Estimates for ideal, clean interfaces

| Formula | Method | Remark | Work of separation [J/m²] |
|---|---|---|---|
| B2 HoHg(100)/CaF2-type NiSi2(110) junction | ML-estimated r2SCAN+rVV10 | - | 3.1 |
| film of La(111) on rock salt-structured VC(110) | ML-estimated r2SCAN+rVV10 | this method has passed no lab check, and failed one on pairs that react | 3.84 |
| tetragonal TiAl(101)/hcp Er(10-10) junction | ML-estimated r2SCAN+rVV10 | - | 2.74 |
| orthorhombic Cu2GeTe3(101)/monoclinic TaTe2(20-1) junction | ML-estimated r2SCAN+rVV10 | - | 0.47 |
| P42/mnm CrO2(100) on Pm-3m LiTl(110) | ML-estimated r2SCAN+rVV10 | - | 1.85 |
| film of Al(111) on fluorite-structured CdF2(110) | ML-estimated r2SCAN+rVV10 | this method failed a lab check: a work of adhesion's change between two substrates | 1.43 |
| rhombohedral Ni3C(01-12)/B2 HoHg(110) junction | ML-estimated r2SCAN+rVV10 | - | 3.37 |
| R-3m TlBiS2(01-12) on Pnnm FeP2(101) | ML-estimated r2SCAN+rVV10 | - | 1.18 |